Rb3NbTeBrF4 in C2 | ML-r²SCAN+rVV10 | formation energy: -2.6 eV/atom